## Si₀.₅Ge₀.₅/Si₀.₂₈₁₂₅Ge₀.₇₁₈₇₅ heterojunction on Si₀.₁₂₅Ge₀.₈₇₅(001)
ML-HSE06 + SOC results
remark: this method failed a lab check
Ev(Si₀.₅Ge₀.₅) - Ev(Si₀.₂₈₁₂₅Ge₀.₇₁₈₇₅): -0.12 eV

## AlSb/In₀.₅₆₂₅Al₀.₄₃₇₅As₀.₇₅P₀.₂₅ heterojunction on Cd₀.₀₆₂₅Mg₀.₉₃₇₅Se(110)
ML-HSE06 + SOC results
remark: this method failed a lab check
Ev(AlSb) - Ev(In₀.₅₆₂₅Al₀.₄₃₇₅As₀.₇₅P₀.₂₅): 0.79 eV

## In₀.₁₈₇₅Ga₀.₈₁₂₅As/AlAs₀.₃₇₅Sb₀.₆₂₅ heterojunction on InAs(001)
ML-HSE06 + SOC results
remark: this method failed a lab check
Ev(In₀.₁₈₇₅Ga₀.₈₁₂₅As) - Ev(AlAs₀.₃₇₅Sb₀.₆₂₅): 0.23 eV

## In₀.₃₇₅Al₀.₄₃₇₅Ga₀.₁₈₇₅N/In₀.₁₈₇₅Al₀.₈₁₂₅N heterojunction on In₀.₁₂₅Ga₀.₈₇₅N(0001)
ML-HSE06 + SOC results
remark: this method failed a lab check
Ev(In₀.₃₇₅Al₀.₄₃₇₅Ga₀.₁₈₇₅N) - Ev(In₀.₁₈₇₅Al₀.₈₁₂₅N): 0.39 eV

## Hg₀.₁₈₇₅Mg₀.₈₁₂₅S/Ge heterojunction on Si(001)
ML-HSE06 + SOC results
remark: this method failed a lab check
Ev(Hg₀.₁₈₇₅Mg₀.₈₁₂₅S) - Ev(Ge): -2.34 eV

## Hg₀.₁₈₇₅Cd₀.₈₁₂₅S₀.₀₆₂₅Te₀.₉₃₇₅/Hg₀.₆₂₅Zn₀.₃₁₂₅Cd₀.₀₆₂₅Te heterojunction on Hg₀.₁₈₇₅Mg₀.₈₁₂₅Te(001)
ML-HSE06 + SOC results
remark: this method failed a lab check
Ev(Hg₀.₁₈₇₅Cd₀.₈₁₂₅S₀.₀₆₂₅Te₀.₉₃₇₅) - Ev(Hg₀.₆₂₅Zn₀.₃₁₂₅Cd₀.₀₆₂₅Te): -0.24 eV

## In₀.₈₇₅Al₀.₁₂₅P/In₀.₅Al₀.₃₁₂₅Ga₀.₁₈₇₅As heterojunction on AlAs(001)
ML-HSE06 + SOC results
remark: this method failed a lab check
Ev(In₀.₈₇₅Al₀.₁₂₅P) - Ev(In₀.₅Al₀.₃₁₂₅Ga₀.₁₈₇₅As): -0.41 eV

## In₀.₆₈₇₅Ga₀.₃₁₂₅P/In₀.₈₁₂₅Al₀.₁₈₇₅P heterojunction on InP(001)
ML-HSE06 + SOC results
remark: this method failed a lab check
Ev(In₀.₆₈₇₅Ga₀.₃₁₂₅P) - Ev(In₀.₈₁₂₅Al₀.₁₈₇₅P): 0.16 eV

## Ge₀.₈₇₅Sn₀.₁₂₅/GaAs₀.₇₅P₀.₂₅ heterojunction on Si(001)
ML-HSE06 + SOC results
remark: this method failed a lab check
Ev(Ge₀.₈₇₅Sn₀.₁₂₅) - Ev(GaAs₀.₇₅P₀.₂₅): 0.99 eV

## In₀.₄₃₇₅Al₀.₁₈₇₅Ga₀.₃₇₅As₀.₅Sb₀.₅/In₀.₇₅Ga₀.₂₅Sb heterojunction on InP₀.₆₂₅Sb₀.₃₇₅(001)
ML-HSE06 + SOC results
remark: this method failed a lab check
Ev(In₀.₄₃₇₅Al₀.₁₈₇₅Ga₀.₃₇₅As₀.₅Sb₀.₅) - Ev(In₀.₇₅Ga₀.₂₅Sb): -0.53 eV

## GaAs/Al0.9375Ga0.0625As0.875P0.125 on GaAs(110)
ML-HSE06 + SOC results
remark: this method failed a lab check
Ev(GaAs) - Ev(Al₀.₉₃₇₅Ga₀.₀₆₂₅As₀.₈₇₅P₀.₁₂₅): 0.60 eV

## In0.3125Ga0.6875As/Al0.75Ga0.25As0.9375Sb0.0625 on AlP(001)
ML-HSE06 + SOC results
remark: this method failed a lab check
Ev(In₀.₃₁₂₅Ga₀.₆₈₇₅As) - Ev(Al₀.₇₅Ga₀.₂₅As₀.₉₃₇₅Sb₀.₀₆₂₅): 0.42 eV

## CdSe/In0.75Al0.25P on InP(001)
ML-HSE06 + SOC results
remark: this method failed a lab check
Ev(CdSe) - Ev(In₀.₇₅Al₀.₂₅P): -0.21 eV

## GaAs₀.₁₂₅Sb₀.₈₇₅/InAs heterojunction on InP(001)
ML-HSE06 + SOC results
remark: this method failed a lab check
Ev(GaAs₀.₁₂₅Sb₀.₈₇₅) - Ev(InAs): 0.60 eV

## In0.0625Al0.9375As0.6875P0.3125/In0.6875Al0.3125As0.1875P0.8125 on Si(110)
ML-HSE06 + SOC results
remark: this method failed a lab check
Ev(In₀.₀₆₂₅Al₀.₉₃₇₅As₀.₆₈₇₅P₀.₃₁₂₅) - Ev(In₀.₆₈₇₅Al₀.₃₁₂₅As₀.₁₈₇₅P₀.₈₁₂₅): -0.25 eV

## Ge/Zn₀.₅Cd₀.₅S₀.₁₂₅Se₀.₆₂₅Te₀.₂₅ heterojunction on InAs(001)
ML-HSE06 + SOC results
remark: this method failed a lab check
Ev(Ge) - Ev(Zn₀.₅Cd₀.₅S₀.₁₂₅Se₀.₆₂₅Te₀.₂₅): 1.20 eV

## In0.4375Ga0.5625As/In0.25Al0.375Ga0.375P on GaAs(001)
ML-HSE06 + SOC results
remark: this method failed a lab check
Ev(In₀.₄₃₇₅Ga₀.₅₆₂₅As) - Ev(In₀.₂₅Al₀.₃₇₅Ga₀.₃₇₅P): 0.76 eV

## In0.8125Al0.1875As/GaAs0.875P0.125 on AlAs(001)
ML-HSE06 + SOC results
remark: this method failed a lab check
Ev(In₀.₈₁₂₅Al₀.₁₈₇₅As) - Ev(GaAs₀.₈₇₅P₀.₁₂₅): 0.19 eV

## ZnS₀.₁₈₇₅Te₀.₈₁₂₅/In₀.₂₅Al₀.₇₅As₀.₃₇₅Sb₀.₆₂₅ heterojunction on GaSb(001)
ML-HSE06 + SOC results
remark: this method failed a lab check
Ev(ZnS₀.₁₈₇₅Te₀.₈₁₂₅) - Ev(In₀.₂₅Al₀.₇₅As₀.₃₇₅Sb₀.₆₂₅): -0.30 eV

## CdSe₀.₅Te₀.₅/CdSe₀.₃₇₅Te₀.₆₂₅ heterojunction on Zn₀.₅Mg₀.₅Te(110)
ML-HSE06 + SOC results
remark: this method failed a lab check
Ev(CdSe₀.₅Te₀.₅) - Ev(CdSe₀.₃₇₅Te₀.₆₂₅): -0.13 eV

## Si₀.₇₈₁₂₅Ge₀.₂₁₈₇₅/Si₀.₇₁₈₇₅Ge₀.₁₅₆₂₅Sn₀.₁₂₅ heterojunction on Si(001)
ML-HSE06 + SOC results
remark: this method failed a lab check
Ev(Si₀.₇₈₁₂₅Ge₀.₂₁₈₇₅) - Ev(Si₀.₇₁₈₇₅Ge₀.₁₅₆₂₅Sn₀.₁₂₅): -0.41 eV

## Al₀.₁₈₇₅Ga₀.₈₁₂₅As/GaAs₀.₅₆₂₅P₀.₄₃₇₅ heterojunction on InP(001)
ML-HSE06 + SOC results
remark: this method failed a lab check
Ev(Al₀.₁₈₇₅Ga₀.₈₁₂₅As) - Ev(GaAs₀.₅₆₂₅P₀.₄₃₇₅): -0.02 eV

## In₀.₀₆₂₅Ga₀.₉₃₇₅N/GaN heterojunction on GaN(0001)
ML-HSE06 + SOC results
remark: this method failed a lab check
Ev(In₀.₀₆₂₅Ga₀.₉₃₇₅N) - Ev(GaN): 0.08 eV

## In₀.₈₇₅Ga₀.₁₂₅As/Cd₀.₈₁₂₅Mg₀.₁₈₇₅Se heterojunction on InP(001)
ML-HSE06 + SOC results
remark: this method failed a lab check
Ev(In₀.₈₇₅Ga₀.₁₂₅As) - Ev(Cd₀.₈₁₂₅Mg₀.₁₈₇₅Se): 0.98 eV